Estimates only: a machine-learned model predicted what each named method would give, and no value below is a calculation or measurement. Some random noise has been added.

With ML-estimated r2SCAN, the segregation energy (energy change on moving the dopant from inside the semiconductor to its most stable interface site) for the Ti_i defect sitting between the NbGe2 film and the Si(001) surface (remark: an idealized interface) is -2.0 eV.
Within ML-estimated HSE06, the pair binding energy (neutral charge states, negative if unbound) for one S atom in place of a host O atom next to Zr at an interstitial site in ZrSiO4 comes to 0.7 eV.
For a system consisting of one Nb atom in an interstitial position at the Si(001) face beneath a layer of Eu (remark: an idealized interface), the ML-estimated r2SCAN segregation energy (energy change on moving the dopant from inside the semiconductor to its most stable interface site) is about -4.1 eV.
The binding energy that ML-estimated HSE06 assigns to one vanadium atom in place of a host Ge atom directly beside the Hf_Si substitutional defect in SiGe, ordered as zinc blende (the real alloy is random) (remark: all defects neutral) is 1.8 eV.
ML-estimated r2SCAN puts the dopant segregation energy (best interface site relative to the semiconductor interior, negative if the interface is preferred) for a single Cr interstitial at the junction of amorphous Ta0.6Si0.4O2.3 and Si(001) (remark: an idealized interface; a learned potential made the glass) at 0.2 eV.
Note on a single Zn interstitial as a nearest neighbour of a substitutional Y atom in silicon: defect-pair binding energy (all species neutral, positive for attraction) with ML-estimated HSE06 is 2.6 eV.
With the ML-estimated HSE06 functional, the stepwise interstitial binding energy for germanium containing the Al_i defect attached to a complex of one vacancy and one P on adjoining lattice sites (remark: all defects neutral) works out to 5.4 eV.
The short answer is that the ML-estimated HSE06 capture energy (drop in energy on adding one neutral interstitial to the neutral cluster) for a monovacancy with three C substituted in its first shell in germanium with a single Fe interstitial attached is 3.2 eV.
The ML-estimated r2SCAN work of separation (relaxed, with the impurity staying on whichever surface gives the lower energy) for an interface holding an amount of F equivalent to 0.67 ML between Al(001) and Ga2O3(010) (β-gallia structure) (remark: not checked against measurements) is 2.01 J/m2.
